All values below are estimates from a machine-learned model of what the named method would give, not calculations or measurements. Some random noise has been added.

ML-predicted DFT-HSE06 E_bind for neutral defects (positive if bound) for Hf_i-Pt_i in diamond-cubic germanium: 1.1 eV.
In ML-predicted DFT-HSE06, the binding energy of the complex (neutral defects, positive means attraction) associated with a titanium–tungsten defect pair (Ti_i–W_Si) in Si-I is 2.0 eV.
If you need the E_bind (positive means attraction) for neutral pair from neutral constituents for the Ge_Si-Bi_Si associate in diamond cubic Si (Fd-3m), ML-predicted DFT-HSE06 gives 0.2 eV.
Evaluating the binding energy Eb for neutral pair from neutral constituents (positive means attraction) for a tungsten substitutional adjacent to a molybdenum substitutional (WGe–MoGe) in Ge with ML-predicted DFT-HSE06 gives 1.82 eV.
For the pair binding energy (neutral pair from neutral constituents, positive = bound) of a complex of Au in an interstitial position and B in an interstitial position in α-germanium, ML-predicted DFT-HSE06 yields 1.7 eV.
This section concerns Mn on Ge's site next to Sr on Ge's site in diamond-cubic Ge (Fd-3m), whose binding energy (positive if they attract) (between neutral defects) in ML-predicted DFT-HSE06 is 1.19 eV.
What does ML-predicted DFT-HSE06 give for the pair binding energy for neutral pair from neutral constituents (> 0 is attractive) of the Auᵢ-Hf_Ge complex in zinc-blende SiGe (an ordered alloy)? 2.8 eV.
Here the E_bind for neutral defects (positive if bound) for a defect pair of a niobium substitutional and the vanadium interstitial in germanium (Ge) is given by ML-predicted DFT-HSE06 as about 1.8 eV.
For Ag_i–Ta_i in zinc-blende Si0.5Ge0.5 (ordered alloy), the ML-predicted DFT-HSE06 pairing energy (neutral pair from neutral constituents, positive means attraction) is about 0.8 eV.
Modelling the H-Mo pair (H_Si–Mo_i) in Si with ML-predicted DFT-HSE06, one finds that the binding energy (positive if they attract) (between neutral defects) is 2.75 eV.
